Surrogate-model predictions

| Formula | System | Theory | Binding energy E_b (Fermi level at the host's own trapped hole's level, positive means attraction) [eV] |
|---|---|---|---|
| m-zirconium(IV) oxide | Ge-Cr pair (Ge_{Zr}–Cr_{i}) | surrogate HSE | 0.32 |